Machine-learning estimates, not calculations

Task: estimate the ML-estimated r2SCAN+rVV10 result for Ti$_5$Se$_4$(110) [I4/m] covered by Cu$_6$Sn$_5$(001) [C2/c].
Answer: work of separation 1.1 J/m²

Task: estimate the ML-estimated r2SCAN+rVV10 result for Al$_5$C$_3$N(0001) [P6$_3$/mmc] covered by TaN(10-11) [P-6m2] (remark: this method failed a lab check: work of separation).
Answer: work of separation 1.9 J/m²

Q: What does ML-estimated r2SCAN+rVV10 give for RbAgO(110) [I4/mmm] covered by Ir$_3$Si$_4$(100) [Pnma] (remark: this method failed a lab check: work of separation)?
A: The work of separation is 0.6 J/m².

Q: What does ML-estimated r2SCAN+rVV10 give for RbO(011) [Immm] covered by Ru$_2$Si(010) [Pnma] (remark: this method failed a lab check: work of separation)?
A: The work of separation is 0.5 J/m².